Estimates for ideal, clean interfaces

Formula	Method	Ideal work of separation [J/m^2]
orthorhombic BaPdS<sub>2</sub> (010)/orthorhombic Sr<sub>2</sub>Sn (100) junction	ML-r²SCAN+rVV10	1.07
Pm-3m Ni3Si(110) on Fd-3m LaMg2(110)	ML-r²SCAN+rVV10	3.64
hexagonal Pt<sub>2</sub>Si<sub>3</sub> (0001)/hexagonal SrPd<sub>5</sub> (11-21) junction	ML-r²SCAN+rVV10	3.4
tetragonal Bi<sub>2</sub>O<sub>2</sub>Se (101)/hexagonal ZnS (10-10) junction	ML-r²SCAN+rVV10	0.62